Neural-network predictions for possibly hypothetical materials.

AgIrBr$_2$F$_4$ (space group C2/m) | ML-r2SCAN | resistivity × MFP, worst axis 186 ×10⁻¹⁶ Ω m²